GaCu₂Zr₃ (space group Cmmm) by ML-r2SCAN => unscreened plasma frequency 3.2 eV
amorphous Zn81Sn19 oxide by ML-r2SCAN (remark: a learned potential made the glass) => zero-frequency dielectric constant 14
IrGa₁₆Zr₁₃Mg (space group P2₁) by ML-r2SCAN => unscreened plasma frequency 2.2 eV
NiS₂ homobilayer by ML-r2SCAN+rVV10 (remark: this method failed a lab check) => separation energy per unit area 0.45 J m⁻²
PdTe₂(0001) [P3̄m1]/GeSb₂Te₄(0001) [R3̄m] by ML-r2SCAN+rVV10 (remark: this method failed a lab check) => work of separation per unit area 0.4 J m⁻²
monolayer WSi2N4 on Fe(100) by ML-r2SCAN+rVV10 => unrelaxed work of adhesion 0.4 J m⁻²
YTaO₄(111̄) [P2/c] with a Ti₂AlN(101̄0) [P6₃/mmc] overlayer by ML-r2SCAN+rVV10 with HSE06 band edges (remark: this method failed a lab check) => n-SBH 0.9 eV
Fe₃HoNd₂ (space group P6̄m2) by ML-PBEsol + spin-orbit coupling => intrinsic resistivity at 300 K 118 μΩ·cm
K3Al2As3 (space group P21/m), Sm on K's site by ML-HSE06 (remark: further charges may be stable; 4f levels left out) => donor level (0/+1) above E_v 1.7 eV
W₄GaSe₈ (space group F4̄3m), neutral V_Ga defect, at the Ga-rich extreme by ML-r2SCAN => defect formation energy 2.0 eV
Ag2Al2SeS3 (space group C2) by ML-HSE06 with spin-orbit coupling => estimated E_g 2.9 eV
Al₃SbTe₃ (space group Cm) by ML-HSE06 => electronic part of the relative permittivity (ε_el) 7.9